Machine-learning estimates, not calculations

1. monoclinic HfO$_2$, Se$_{\mathrm{O}}$-C$_{\mathrm{i}}$ complex: ML-estimated HSE (remark: shallow levels aren't counted) transition level above valence band (+6/+4) 0.89 eV
2. HfZrO4 in Pc, As on Zr's site next to interstitial O, an ordered alloy: ML-predicted HSE (remark: shallow levels aren't counted) transition level above valence band (-3/-5) 4.98 eV